These calculated values have been blurred a little, so none is exact.

The approximate HSE06 data give the dopant energy at the interface relative to that in bulk GaAs for substitutional Be on the Al or Ga site at the Al0.5Ga0.5As/GaAs(001) heterointerface (1.56×10¹⁴ cm⁻²) as 0.08 eV.
If you need the intergranular segregation free energy for S in the Ta matrix (T = 450 K), approximate r2SCAN gives -3.84 eV.
In this work, the ideal work of separation with unrelaxed surfaces for crystalline Au3Mo on amorphous HfO2 with 2 O/nm² between them (remark: a learned potential made the glass) at the approximate r2SCAN level is 2.1 J m⁻².
Approximate HSE06 migration barrier in all three dimensions for the Ti–vacancy pair moving on the B sublattice in zincblende boron arsenide (charge state -2) (remark: In r2SCAN, at the lowest form, the triplet lies only +0.22 eV from the closed shell before it relaxes, and it has a path only in the smaller cell): about 3.98 eV.
Turning to SnS on In2Se3-down (remark: this method failed a lab check: barrier for holes), the approximate r²SCAN+rVV10 with HSE06 band edges barrier height for holes going from In2Se3-down to SnS amounts to about -0.42 eV.
With exchange and correlation described by approximate r²SCAN (Ansatz, mesh ang: 32), the grain boundary segregation energy per defect for a Σ5(100) twist grain boundary in Co with F at interstitial site 3, substitutional N at the open site and substitutional B at the compressed site is about -1.32 eV.
The barrier height for holes going from In0.25Ga0.75P to GaAs0.375P0.625 that approximate HSE06 + spin-orbit coupling assigns to an In0.25Ga0.75P/GaAs0.375P0.625 heterostructure on a (001) GaAs substrate is -0.2 eV.
The highest saddle-point energy for solute jumps for F migration by the vacancy mechanism in LiTaO3 (R3c, rhombohedral, on O's site, paired with a vacancy of O, charge +1), according to approximate HSE06, is 2.12 eV.
The predicted migration barrier in the (0 0 1) plane for Be interstitial migration in rhombohedral lithium tantalate (charge state +2), using approximate r2SCAN, is about 0.2 eV.
System: InOBr on phosphorene (remark: this method failed a lab check: barrier for holes); functional: approximate r²SCAN+rVV10 with HSE06 band edges; barrier height for holes going from phosphorene to InOBr: about 1.97 eV.
The approximate HSE06 value of the pair binding energy (EF at the VBM, positive = bound) for Al on Zn's site next to interstitial H in zinc-blende ZnS (F-43m) is -0.40 eV.
For an Y dopant on an Al site paired with a Be dopant on an Al site (Y_Al–Be_Al) in AlN (aluminum nitride), the pair binding energy (Be_Al^0 + Y_Al^0 -> (Be_Al-Y_Al)^0, positive = bound) expected from approximate HSE06 is 0.47 eV.
As for a Sr dopant on a Hf site paired with an Al dopant on a Hf site (Sr_Hf–Al_Hf) in polar orthorhombic hafnia (No. 29) (remark: the host may rearrange around Al_Hf–Sr_Hf(0)), the pair binding energy (neutral defects, positive = bound) with approximate HSE06 comes out at about 0.8 eV.
Within the approximate r2SCAN approximation, the acceptor ionization energy (0/1−) for a Si vacancy paired with an As dopant on a Si site (V_Si–As_Si) in 4H-silicon carbide (No. 186) (remark: As_Si–v_Si(0) can rearrange into a lower defect; As_Si–v_Si can rearrange into a lower defect) takes the value 1.54 eV.
The approximate HSE06 number for the pair binding energy (neutral defects, positive = bound) of a N dopant on an O site paired with a Hf dopant on a Si site (N_O–Hf_Si) in α-quartz silicon dioxide (No. 154) is about -0.32 eV.
The approximate HSE06 + spin-orbit coupling value of the dopant segregation energy referenced to the bulk for the antimony impurity occupying silicon site 1 in plane 4, surrounded by 4 Si, at an amorphous Ti0.33Si0.67 contact on silicon (sample 3) is about -0.31 eV.
